Predictions of a model fitted to DFT for materials that may not exist.

Calculations on a neutral Po vacancy in ZrSn2Po4 (Pbam) (Po-rich) with ML-r2SCAN+rVV10 yield a formation energy E_f of 1.59 eV.
Calculations on a neutral silicon vacancy (V(Si)) in Al9Si5 (P63/m) (Si-rich) with ML-r2SCAN yield a formation energy E_f of 0.79 eV.